Surrogate-model predictions

anatase TiO2 [I41/amd], Al on Ti's site next to interstitial Cu by estimated HSE (remark: shallow levels aren't counted) -> transition level below conduction band (+2/+1) 2.92 eV